Machine-learning estimates, not calculations

CuAl2(110)/HfS2(0001) by ML-r²SCAN+rVV10 (remark: this method failed a lab check: work of separation) -> work of interfacial separation 0.61 J/m²
P-3m1 CaMg2N2(0001) on P-62m CaAgAs(10-10) by ML-r²SCAN+rVV10 -> work of interfacial separation 1.15 J/m²